ML estimates for materials that may not exist (not simulated directly):

## ZrC(100)/ML MoSSe (S side down) junction
ML-r2SCAN+rVV10 results
unrelaxed work of separation: 0.64 J/m²

## Ga4SiTe4 [I-4]
ML-HSEsol results
static permittivity: 12.3